Machine-learning estimates for real and hypothetical materials:

[ML-r²SCAN] Ti6Cr2Fe2SnPd (P4/mmm, #123): G = 60 GPa
[ML-r²SCAN] Sn (Fm-3m), dilute Y solute: solution energy E_sol (elemental solute reference) = -1.12 eV
[ML-r²SCAN+U] Ca7Cu8NiO16 (Fmm2, #42): average electron effective mass = 1.81 m_e
[ML-r²SCAN] face-centered cubic Pt, dilute Ti dopant: solution energy E_sol (elemental solute reference) = -4.15 eV
[ML-r²SCAN] MgIn3Ga (P4/mmm), (110) surface: workfunction = 3.93 eV
[ML-r²SCAN] amorphous Sb83Mg17 oxide (remark: a learned potential made the glass): formation energy per atom (ΔEf) = -1.96 eV atom⁻¹
[ML-r²SCAN] Sr5Ta2GeO12(110) surface (C2/m, #12), from the bulk band edges: E_vac − E_VBM = 5.23 eV
[ML-HSE06] Bi6TeO12 (R-3), Bi vacancy (remark: further charges may be stable): (0/-) defect level above the top of the valence band = 1.22 eV